# Estimates from a network trained on simulations for real and hypothetical materials

| formula | symmetry | theory | remark | result |
|---|---|---|---|---|
| monolayer phosphorene on Ru(0001) | - | ML-r²SCAN+rVV10 with HSE06 band edges | this method failed a lab check | electron barrier height 0.51 eV |
| orthorhombic Rb$_{2}$Ti$_{2}$O$_{5}$ | Pbam | ML-HSE | - | ion-clamped dielectric constant 3.55 |